Calculated results with some random noise added

{"compound": "α-Al2O3", "space_group": "R-3c", "system": "complex of N substituting for O and Zr at an Al site", "method": "approximate HSE06", "0/-1 level, VBM-referenced [eV]": 6.84}
{"compound": "zinc-blende GaAs", "space_group": "F-43m", "system": "Te on As's site next to Te on As's site", "method": "approximate HSE06", "binding energy for E_F pinned at mid-gap [eV]": -0.25}
{"compound": "β-Ga2O3", "system": "Mo atom occupying a Ga site", "method": "approximate HSE06", "ε(+3/+2) above the valence band maximum [eV]": 1.33}
{"compound": "cubic Sc2O3", "system": "Si_Sc-H_i pair", "method": "approximate HSE06", "position of the +2/0 level above the VBM [eV]": 3.6}
{"compound": "wurtzite BeO", "system": "P interstitial [+5]", "method": "approximate r2SCAN", "remark": "In r2SCAN another form that isn't compact lies up to 0.1 eV below the one that the barrier counts from", "migration barrier (within the (0 0 1) plane) [eV]": 3.22}
{"compound": "Ge", "system": "Ga(i)^+1, diamond-cubic", "method": "approximate r2SCAN", "rate-limiting migration barrier (in all three dimensions) [eV]": 0.94}
{"compound": "SiGe, ordered as zinc blende (the real alloy is random)", "system": "Sb_Si-Sb_Si complex", "method": "approximate HSE06", "charge-neutral pair binding energy [eV]": -0.63}
{"compound": "4H-SiC", "space_group": "P63mc", "system": "Mg on Si's site next to vanadium (V, which isn't a vacancy) on Si's site", "method": "approximate HSE06", "transition level above valence band (0/-1) [eV]": 0.6}
{"compound": "zinc-blende InP", "system": "Mg_In substitution beside a C_P substitution", "method": "approximate HSE06", "remark": "the host may rearrange around C_P–Mg_In(+2)", "binding energy evaluated at the valence band's top [eV]": 0.44}
{"compound": "monoclinic ZrO2", "system": "Sr at a Zr site paired with Ti in place of one Zr atom", "method": "approximate HSE06", "energy of the -2/-3 transition above the valence band top [eV]": 4.57}
{"compound": "wurtzite AlN", "system": "substitutional S on the N site as a nearest neighbour of an interstitial N atom", "method": "approximate HSE06", "remark": "the host may rearrange around S_N–N_i(+2)", "(+2/+1) level measured from the valence band maximum [eV]": 1.6}
{"compound": "diamond cubic Si", "space_group": "Fd-3m", "system": "substitutional Ga on the Si site next to the Sb_Si substitutional defect", "method": "approximate HSE06", "binding energy (positive if they attract) (Fermi level at mid-gap) [eV]": 0.36}
{"compound": "Cu", "system": "Co_Cu–V_Cu complex, fcc", "method": "approximate r2SCAN", "migration barrier (in all three dimensions) [eV]": 0.92}
{"compound": "crystalline InGaZnO4, with Ga and Zn ordered in rows", "system": "Hf_In-W_In pair", "method": "approximate HSE06", "fixed-charge binding energy for Hf_In(+1) + W_In(+2) → Hf_In–W_In(+3) [eV]": -0.29}
{"compound": "zinc-blende ZnSe", "space_group": "F-43m", "system": "Al_Zn substitutional defect with a single H interstitial as its nearest neighbour", "method": "approximate HSE06", "ε(+2/0) above the valence band maximum [eV]": 1.16}
{"compound": "Y2O3", "space_group": "Ia-3", "system": "migration of interstitial Sn, bixbyite, charge +4", "method": "approximate r2SCAN", "long-range migration barrier (in all three dimensions) [eV]": 2.35}
{"compound": "wurtzite ZnO", "system": "S_O substitution beside a Mg atom occupying a Zn site", "method": "approximate HSE06", "remark": "the host may rearrange around S_O(+2)", "binding energy (attraction positive) for Mg_Zn(0) + S_O(+2) → Mg_Zn–S_O(+2) [eV]": -0.51}
{"compound": "alpha-quartz GeO2", "space_group": "P3121", "system": "P on the Ge site paired with P at a Ge site", "method": "approximate HSE06", "binding energy (positive if they attract) (P_Ge(+1) + P_Ge(+1) → P_Ge–P_Ge(+2)) [eV]": -1.13}
{"compound": "hexagonal La2O3", "system": "F substituting for O and a vacant O site side by side", "method": "approximate HSE06", "energy lowering upon pairing, F_O(-1) + v_O(0) → F_O–v_O(-1) [eV]": 0.04}
{"compound": "rutile SnO2", "space_group": "P42/mnm", "system": "nearest-neighbour pair of the F-on-O substitution and F on the O sublattice", "method": "approximate HSE06", "binding energy with the Fermi level at mid-gap [eV]": -0.71}
{"compound": "C", "space_group": "Fd-3m", "system": "Ag migration by the interstitial mechanism, diamond-cubic, charge +1", "method": "approximate r2SCAN", "long-range migration barrier (in all three dimensions) [eV]": 4.04}
{"compound": "monoclinic HfO2", "system": "first-neighbour pair formed by Sr substituting for Hf and Ca substituting for Hf", "method": "approximate HSE06", "remark": "the host may rearrange around Ca_Hf–Sr_Hf(0); the host may rearrange around Ca_Hf(0); the host may rearrange around Sr_Hf(+2)", "binding energy when E_F lies at the host's own trapped hole's level [eV]": -0.4}
{"compound": "HfZrO4", "space_group": "Pc", "system": "La at a site normally held by Hf and the La-on-Hf substitution side by side, an ordered alloy", "method": "approximate HSE06", "remark": "the host may rearrange around La_Hf–La_Hf(0); La_Hf–La_Hf can rearrange into a lower defect", "reaction energy gain for La_Hf(0) + La_Hf(0) → La_Hf–La_Hf(0) [eV]": 0.41}
{"compound": "alpha-quartz SiO2", "system": "Zr on Si's site next to Zr on Si's site", "method": "approximate HSE06", "binding energy associated with Zr_Si(0) + Zr_Si(0) + h⁺ → Zr_Si–Zr_Si(+1) [eV]": 0.58}
{"compound": "ZrSiO4", "space_group": "I41/amd", "system": "Al on Si's site next to P on Si's site", "method": "approximate HSE06", "neutral-state association energy [eV]": 5.68}
{"compound": "Y3Al5O12", "space_group": "Ia-3d", "system": "Cr migration by the interstitial mechanism, garnet, charge +3, unpaired electrons: 3", "method": "approximate r2SCAN", "kinetic barrier to long-range diffusion (in all three dimensions) [eV]": 1.11}
{"compound": "wurtzite GaN", "space_group": "P63mc", "system": "one Al atom in place of a host Ga atom and one C atom in place of a host N atom on neighbouring sites", "method": "approximate HSE06", "binding energy (positive if they attract) (Al_Ga(0) + C_N(0) → Al_Ga–C_N(0)) [eV]": -0.48}
{"compound": "BAs", "space_group": "F-43m", "system": "interstitial Br diffusion, zinc-blende, charge +1", "method": "approximate HSE06", "kinetic barrier to long-range diffusion (in all three dimensions) [eV]": 1.51}
{"compound": "2H-WS2", "space_group": "P63/mmc", "system": "N_S substitutional defect and the N-on-S substitution on neighbouring sites", "method": "approximate HSE06", "remark": "N_S–N_S(-1) has its parts in two layers", "energy released by the reaction N_S(-1) + N_S(0) → N_S–N_S(-1) [eV]": 0.01}
{"compound": "CaF2", "system": "Pt interstitial with charge +2, fluorite-type", "method": "approximate HSE06", "activation energy for migration (in all three dimensions) [eV]": 1.91}
{"compound": "molybdenite (MoS2)", "space_group": "P63/mmc", "system": "Re on Mo's site next to a vacancy of S", "method": "approximate HSE06", "ε(0/-1) above the valence band maximum [eV]": 1.09}
{"compound": "sinoite (Si2N2O)", "system": "V_O vacancy", "method": "approximate HSE06", "transition level above valence band (-1/-2) [eV]": 6.11}